Properties predicted by machine learning for materials that may not exist (not calculations)

| Formula | Symmetry | Functional | Result |
|---|---|---|---|
| La3CFe | Pm-3m | ML-r2SCAN+rVV10 | K_0 56 GPa |
| AgSSbO6 | P1 | ML-r2SCAN | shear modulus 25.0 GPa |